Every entry in this file is a machine-learned estimate of what the listed functional would return, not a calculated or measured result. Some random noise has been added.

Going by estimated DFT-HSE06, the E$_{bind}$ (neutral defects, positive if bound) for the W–Br complex (W$_{\mathrm{i}}$–Br$_{\mathrm{Sb}}$) in zincblende GaSb should be 0.92 eV.
Density functional theory with estimated DFT-HSE06 puts the E_b (neutral defects, positive = bound) for a complex of copper at an interstitial site and a cobalt atom occupying an aluminum lattice site in θ-alumina (C2/m, No. 12) at 1.27 eV.
Property: pair binding energy for neutral defects (energy released on pairing); system: Be on Ce's site next to interstitial Ta in ceria (CeO2) (Fm-3m); estimated DFT-HSE06 value: about 6.73 eV.
Q: What is the estimated DFT-HSE06 binding energy E_b (neutral defects, isolated defects minus complex) for a Si–As defect pair (SiO–AsO) in ceria (CeO2) (Fm-3m)? A: 0.0 eV.
What does estimated DFT-HSE06 give for the pair binding energy (neutral charge states, negative if unbound) of a defect pair in single-layer WSe2 with an adsorbed B atom next to the Be_W substitutional defect? 2.9 eV.
Estimated DFT-HSE06 predicts the pair binding energy (energy of the isolated neutral defects minus that of the neutral pair) for the nearest-neighbour pair of As on the W sublattice and an added Ag atom on top of the layer in single-layer WSe2 to be 2.19 eV.
The value we adopt for the estimated DFT-HSE06 binding energy (positive if they attract) (between neutral defects) of a nickel atom occupying a gallium lattice site neighboring manganese in an interstitial position in GaAs is about 1.4 eV.
Q: What is the estimated DFT-HSE06 binding energy (separated minus paired, all defects neutral) for the nearest-neighbour configuration of Ge substituting for Te and Si on the Mo sublattice in single-layer MoTe2? A: about 1.6 eV.
We consider a nearest-neighbor Ru_Sn–Zr_i pair in α-stannous oxide, for which the estimated DFT-HSE06 binding energy (positive if they attract) (between neutral defects) is about 3.4 eV.
